Surrogate-model predictions

ML-predicted HSE06 gives a nearest-neighbor K_i–O_C pair in 4H-SiC a complex binding energy (energy cost of separating the pair) for O_C× + K_i• + 2 e⁻ → (O_C–K_i)′ of 1.04 eV.
ML-predicted HSE06 gives a nearest-neighbor Mn_Hf–Lu_Hf pair in baddeleyite-type HfO2 a complex binding energy (energy cost of separating the pair) for E_F = E_v + E_g/2 of -0.08 eV.